A fitted model's guesses for known or invented materials (not simulated directly).

- Zr₄MgTe₈ (No. 12): ML-r²SCAN+rVV10 bulk modulus 37 GPa
- Nb₈Ru₂Sr₄K₅O₃₀ (No. 83): ML-r²SCAN estimated band gap 0.0 eV
- P6/mmm TiB2(10-11) on Pnma LaFeO3(100): ML-r²SCAN+rVV10 with HSE06 band edges (remark: this method failed a lab check) electron barrier 1.1 eV
- glassy As₂₅Ge₂₁S₄₁Se₁₃: ML-HSE (remark: a learned potential made the glass) estimated gap without tail states 2.4 eV
- Zr(0001) [P6₃/mmc]/Ge(111) [Fd3̄m] junction: ML-r²SCAN+rVV10 (remark: this method failed a lab check) work of separation 3.1 J/m²
- Rh₆Pt₃V₉Nb₂Sc (No. 10): ML-r²SCAN bulk modulus 207 GPa
- Cu2AuNbRe4 (P-42m): ML-r²SCAN+rVV10 bulk modulus 269 GPa
- CHN (No. 2): ML-r²SCAN+rVV10 electron effective mass 4 electron masses